ML-r2SCANh gives Ga2SiTe [I-42d] a heat of formation of -0.2 eV per atom.

ML-r2SCAN meta-GGA predicts that In2Ge [P21/m] has a heat of formation of 0.0 eV per atom.

ML-r2SCAN meta-GGA predicts that Zr32TaTe31 [Cm] has a heat of formation of -0.9 eV per atom.

ML-r2SCAN meta-GGA gives NiCo3Y2As4 [P-4m2] a heat of formation of -0.7 eV per atom.

ML-r2SCAN+rVV10 predicts that Pu8Y4Si2GeSe6 [P4/mbm] has a heat of formation of -1.5 eV per atom.

ML-r2SCAN+rVV10 gives Zn5Ge3Si2P10 [I-4] a heat of formation of -0.3 eV per atom.

ML-r2SCAN meta-GGA predicts that Mo2Gd3O10 [P-1] has a heat of formation of -3.0 eV per atom.

ML-r2SCAN meta-GGA predicts that MgVSe2 [R-3m] has a heat of formation of -1.2 eV per atom.